Estimates for ideal, clean interfaces

## R-3m Ge4As2Te7(0001) grown on Fm-3m SrO(100)
ML-predicted r2SCAN+rVV10 results
work of separation (WoS): 0.39 J m-2

## Fm-3m ScSe(100) grown on Pnma Sr2Sn(001)
ML-predicted r2SCAN+rVV10 results
remark: this method failed a lab check: work of separation
work of separation (WoS): 0.67 J m-2

## I-4 Zr3Te(110) grown on P4/nmm CaHCl(001)
ML-predicted r2SCAN+rVV10 results
remark: this method failed a lab check: work of separation
work of separation (WoS): 0.58 J m-2

## R-3m PdCoO2(01-12) grown on P312 SrGeTeO6(11-20)
ML-predicted r2SCAN+rVV10 results
remark: this method failed a lab check: work of separation
work of separation (WoS): 1.39 J m-2

## Pbcn MgNb2O6(010) grown on Fm-3m CaF2(111)
ML-predicted r2SCAN+rVV10 results
work of separation (WoS): 0.79 J m-2

## Fm-3m HgPo(110) grown on I4/mcm CuAl2(110)
ML-predicted r2SCAN+rVV10 results
work of separation (WoS): 1.36 J m-2

## C2/m Al2O3(100) grown on Pnma SrHfO3(101)
ML-predicted r2SCAN+rVV10 results
work of separation (WoS): 2 J m-2

## Fm-3m LaSe(100) grown on R-3m Y2C(0001)
ML-predicted r2SCAN+rVV10 results
work of separation (WoS): 1.2 J m-2

## Pm-3m ZrIr3(110) grown on Fd-3m Si(110)
ML-predicted r2SCAN+rVV10 results
remark: this method failed a lab check: work of separation
work of separation (WoS): 5.29 J m-2

## P63/mmc SrCuAs(10-10) on R-3m KSmS2(10-14)
ML-predicted r2SCAN+rVV10 results
work of separation (WoS): 0.94 J m-2

## P6_3/mmc Ta4AlC3(0001) grown on Pm-3m Pd3Sn(111)
ML-predicted r2SCAN+rVV10 results
work of separation (WoS): 4.21 J m-2

## R-3m Bi2Te3(0001) grown on Cmme Pb2OClF(111)
ML-predicted r2SCAN+rVV10 results
work of separation (WoS): 0.25 J m-2

## I4_1/amd Sn(110) grown on P4/mmm TaRu(101)
ML-predicted r2SCAN+rVV10 results
work of separation (WoS): 2.72 J m-2

## P6_3/mmc Sm(0001) grown on P-4m2 Si3Ge(112) [diamond structure (110)]
ML-predicted r2SCAN+rVV10 results
remark: this method failed a lab check: work of separation
work of separation (WoS): 2.98 J m-2

## Fd-3m Fe3O4(100) grown on C2/m Ga2O3(100)
ML-predicted r2SCAN+rVV10 results
remark: this method failed a lab check: work of separation
work of separation (WoS): 1.57 J m-2

## Fm-3m Au(100) grown on Fm-3m NdSe(100)
ML-predicted r2SCAN+rVV10 results
work of separation (WoS): 1.99 J m-2